Surrogate-model predictions

Task: estimate the ML-predicted r²SCAN+rVV10 result for a cubic lanthanum(100)/scandium diboride (0001) stack.
Answer: work of separation 4.32 J/m²

Q: What does ML-predicted r²SCAN+rVV10 give for a rhombohedral lanthanum aluminate (01-12)/CZTS(001) stack?
A: The work of separation is 1.46 J/m².

Task: estimate the ML-predicted r²SCAN+rVV10 result for a NdMg2(111)/AlInAs2(100) [zincblende (110)] stack (remark: this method failed a lab check: work of separation).
Answer: work of separation 1.89 J/m²

Q: What does ML-predicted r²SCAN+rVV10 give for Pm-3m LaMg(110) on Fm-3m Rb2S(111) (remark: this method failed a lab check: work of separation)?
A: The work of separation is 0.37 J/m².

Q: What does ML-predicted r²SCAN+rVV10 give for Fd-3m LaNi2(110) on R-3c Ga2O3(01-12) (remark: this method failed a lab check: work of separation)?
A: The work of separation is 2.47 J/m².

Task: estimate the ML-predicted r²SCAN+rVV10 result for a Ba2ZnAs2(010)/bismuth trifluoride (100) stack.
Answer: work of separation 1.15 J/m²

Task: estimate the ML-predicted r²SCAN+rVV10 result for P-43m Cu3TaTe4(100) on P63/mmc MgMoN2(10-12).
Answer: work of separation 0.82 J/m²

Q: What does ML-predicted r²SCAN+rVV10 give for a magnesium iodide (0001)/SrCeN2(10-14) stack?
A: The work of separation is 0.42 J/m².